Machine-learning estimates, not calculations

- 3C-SiC in F-43m, P on Si's site next to a vacancy of Si: ML-HSE (remark: shallow levels aren't counted) transition level ε(+1/0) measured from the VBM 0.73 eV
- HfZrO4 in Pc, Ge on Zr's site next to Te on O's site, an ordered alloy: estimated HSE (remark: shallow levels aren't counted) transition level ε(+8/+6) measured from the VBM 0.36 eV
- o-hafnia in Pca2₁, nearest-neighbor As_Hf–Mg_Hf pair: ML-HSE (remark: shallow levels aren't counted) transition level ε(+1/-1) measured from the VBM 1.25 eV
- monoclinic zirconium dioxide in P2₁/c, nearest-neighbor As_O–Ge_Zr pair: ML-HSE (remark: shallow levels aren't counted) transition level ε(+5/+3) measured from the VBM 1.72 eV